| Compound | Symmetry | System | Method | Remark | Result |
|---|---|---|---|---|---|
| cubic WCr2 | Fd-3m | Cr–W exchange defect, charge: 0 | ML-r²SCAN | - | ΔE for site exchange of a nearby atom pair 0.65 eV |
| Mg2Pd3In2 | R3m | (11-20) surface | ML-RPBE | - | OH adsorption energy (RPBE) -0.58 eV |
| BaSr2CdF8 | I4/mmm | - | ML-HSE | - | estimated band-gap energy 7.06 eV |
| GdBiFe2O6 | Pmn21 | Fe vacancy | ML-r²SCAN with HSE06 band edges | further charges may be stable | acceptor ionization energy (0/−) 1.05 eV |
| Ta2Te3(20-1)/CdTe(110) interface, fit 2 | - | - | ML-r²SCAN+rVV10 | this method failed a lab check | ideal work of separation 0.19 J m-2 |
| InAs/In0.25Ga0.75As0.4375Sb0.5625 heterojunction (substrate: InP(001)) | - | - | ML-HSE06 + spin-orbit coupling | this method failed a lab check | band offset VBM(first layer) − VBM(second layer) -0.41 eV |
| VPt3/H-terminated diamond(110) interface | - | - | ML-r²SCAN with HSE06 band edges | this method failed a lab check | Ec − EF at the interface 4.91 eV |
| tetragonal MgAl2SiN4 | I-42m | C_{N} | ML-DD-RSH-CAM | further charges may be stable | acceptor ionization energy (0/−) 3.08 eV |
| a-Zn9Se91 | - | - | ML-r²SCAN+rVV10 | a learned potential made the glass | gravimetric density 4.30 g/cm^3 |
| Ra2GeSi3O10 | P21 | - | ML-r²SCAN | without LO-TO splitting | highest Γ-point phonon frequency 1114 1/cm |
| monoclinic YO2 | P21/c | - | ML-r²SCAN | - | conduction-band effective mass 1.59 m0 |
| orthorhombic Mg3Rh2Cu | Cmmm | (010) surface | ML-r²SCAN | - | surface energy 1.50 J m-2 |
| trigonal CdNiF6 | P312 | - | ML-r²SCAN | - | conduction-band effective mass 6.0 m0 |
| InGaS2 | Pmn21 | (010) surface | ML-r²SCAN+rVV10 | - | ionization potential 6.25 eV |
| TiTe/H-terminated diamond(001) interface | - | - | ML-r²SCAN with HSE06 band edges | this method failed a lab check | Ec − EF at the interface 4.89 eV |
| a-Ti21Sb12Te67 | - | - | ML-HSE | a learned potential made the glass | estimated bandgap energy with band tails omitted 1.37 eV |